SmPS4 (space group I41/acd); ML-r2SCAN meta-GGA; r2SCAN-BTE orientationally averaged lattice thermal conductivity at 300 K in the isotopically pure limit 1.86 W/m·K
KH2PO4 (space group P2_1/c), calculated at 300 K; ML-r2SCAN meta-GGA; monoisotopic lattice thermal conductivity 1.12 W/m·K
Ba2SnS4 (space group I-4); ML-r2SCAN meta-GGA; r2SCAN-BTE orientationally averaged lattice thermal conductivity at 300 K in the isotopically pure limit 0.86 W/m·K
Ba4Al6O13 (space group C2), calculated at 300 K; ML-r2SCAN meta-GGA; monoisotopic lattice thermal conductivity 1.71 W/m·K
ScSn4BiO11 (space group P2), at 300 K; ML-r2SCAN meta-GGA; monoisotopic lattice thermal conductivity 5.5 W/m·K
SrLa2O4 (space group Fd-3m), calculated at 300 K; ML-r2SCAN meta-GGA; monoisotopic lattice thermal conductivity 8.5 W/m·K
HgHfP2O8 (space group I-4m2); ML-r2SCAN meta-GGA; r2SCAN-BTE orientationally averaged lattice thermal conductivity at 300 K in the isotopically pure limit 4.8 W/m·K
Zn4Sb5I (space group I-4); ML-r²SCAN+rVV10; r2SCAN-BTE orientationally averaged lattice thermal conductivity at 300 K in the isotopically pure limit 3.13 W/m·K
Sr2Al3O6F (space group P-1), calculated at 300 K; ML-r2SCAN meta-GGA; monoisotopic lattice thermal conductivity 2.63 W/m·K
KNa2(VO3)Cl2 (space group R32), calculated at 300 K; ML-r2SCAN meta-GGA; monoisotopic lattice thermal conductivity 0.92 W/m·K
SiSn3O8 (space group Immm), calculated at 300 K; ML-r2SCAN meta-GGA; monoisotopic lattice thermal conductivity 17.3 W/m·K
Cd3Cr9S16 (space group Cmc2_1), temperature: 300; ML-r2SCAN meta-GGA; r2SCAN-BTE orientationally averaged lattice thermal conductivity at 300 K in the isotopically pure limit 4.5 W/m·K
Ba2LaIn3Au2Se4S5 (space group P-1); ML-r2SCAN meta-GGA; r2SCAN-BTE orientationally averaged lattice thermal conductivity at 300 K in the isotopically pure limit 0.57 W/m·K
BaGa12O19 (space group P6_3mc), calculated at 300 K; ML-r2SCAN meta-GGA; monoisotopic lattice thermal conductivity 3.8 W/m·K
Cs2ZnHfTe4 (space group C2); ML-r²SCAN+rVV10; r2SCAN-BTE orientationally averaged lattice thermal conductivity at 300 K in the isotopically pure limit 0.37 W/m·K
Bi2InS4F (space group C2/m); ML-r²SCAN+rVV10; r2SCAN-BTE orientationally averaged lattice thermal conductivity at 300 K in the isotopically pure limit 1.36 W/m·K